# Approximate values from a learned model for materials that may not exist (not calculations)

When monolayer h-BN on Cd(10-10) is calculated with ML-r2SCAN+rVV10 with HSE06 band edges (remark: this method failed a lab check), the electron barrier is 2.71 eV.
We ran ML-r2SCAN+rVV10 with HSE06 band edges on the TiS$_{3}$(001) (P2$_{1}$/m)/ScAuSn(110) (F$\bar{4}$3m) heterointerface, fit 3 and found that its valence offset (film less substrate) is -0.75 eV.
When a Ba vacancy defect (Vac$_\text{Ba}$) in Ba$_{3}$SnO$_{5}$ (#38) is calculated with an ML model of the study of a defect (r2SCAN, against HSE06's band edges, with one trapped carrier's self-interaction removed) (remark: further charges may be stable), the defect's formation energy in mid-gap, under the growth that favours it is 0.67 eV.
When amorphous Si53B35Y12 oxide is calculated with ML-r2SCAN with HSE06's shift (remark: a learned potential made the glass; this method failed a lab check), the predicted Tauc gap is 6.88 eV.
When a (10$\bar{1}$0)-oriented lanthanum fluoride sulfide surface (#194) is calculated with ML-r2SCAN, the ionization potential is 5.86 eV.
When a film of Cu(001) on M′-fergusonite-type YTaO$_{4}$(010) is calculated with ML-r2SCAN+rVV10 (remark: this method failed a lab check), the work of separation is 0.72 J/m².
We ran ML-HSE06 on Ra(OH)Nb·4H$_{2}$O (#2) and found that its predicted band gap is 4.21 eV.
When ZnNi$_{2}$SeO$_{6}$ (#146) is calculated with ML-HSE06, the electronic permittivity is 4.39.